Note: every value here is a machine-learned estimate of the named method's result; none was calculated or measured. Some random noise has been added.

[ML-estimated HSE06 hybrid DFT] The binding energy (positive if they attract) (between neutral defects) for Ag on Al's site next to interstitial S in zinc-blende AlAs (F-43m) is about 0.96 eV.
Property: complex binding energy (energy cost of separating the pair) for neutral defects; system: the molybdenum-vacancy pair (Mo_W–V_W) in tungstenite (tungsten(IV) sulfide) (P6_3/mmc); ML-estimated HSE06 hybrid DFT value: 0.18 eV.
Turning to the (In_B–S_N) defect complex in hexagonal BN, the ML-estimated HSE06 hybrid DFT binding energy E_b (neutral defects, energy cost of separating the pair) amounts to 3.0 eV.
We report the ML-estimated HSE06 hybrid DFT pair binding energy (neutral pair from neutral constituents, positive if bound) for a Ti-for-N substitution adjacent to a Cl-for-O substitution in sinoite (disilicon dinitride oxide) as 4.4 eV.
For reference, the ML-estimated HSE06 hybrid DFT binding energy E_b (positive if bound) for neutral pair from neutral constituents for Zrᵢ–Pdᵢ in rhombohedral perovskite lanthanum aluminate is 1.5 eV.
For the binding energy (positive if they attract) (between neutral defects) for the C_As-Al_i complex in GaAs, the ML-estimated HSE06 hybrid DFT value is about 1.57 eV.
Here the E_b (isolated defects minus complex) for neutral pair from neutral constituents for the Bi-Zn pair (Bi_O–Zn_i) in rhombohedral lanthanum aluminum oxide is given by ML-estimated HSE06 hybrid DFT as about 4.09 eV.
[ML-estimated HSE06 hybrid DFT] The binding energy of the complex (neutral defects, energy cost of separating the pair) for Mo on Al's site next to Ta on La's site in rhombohedral LaAlO3 (R-3c) is 0.3 eV.
